Cu2CdSnSe3S [Cm], Cu vacancy, in the growth that favours it most; ML-r²SCAN with HSE06 band edges (remark: further charges may be stable); formation energy with Fermi level in mid gap: 0.45 eV
Sc4C3 [I-43d], P on C's site, in the growth that favours it most; ML-r²SCAN with HSE06 band edges (remark: further charges may be stable); formation energy with Fermi level in mid gap: 1.56 eV
orthorhombic ZrBaS3 [Pnma], F_{S} center, at the chemical potential limit most favorable to the defect; ML-r²SCAN+rVV10 with HSE06 band edges (remark: further charges may be stable); formation energy with Fermi level in mid gap: -0.38 eV
cubic Hg2GeO4 [Fd-3m], Al_{Ge} center, at the chemical potential limit most favorable to the defect; ML-r²SCAN with HSE06 band edges (remark: further charges may be stable); formation energy with Fermi level in mid gap: 1.74 eV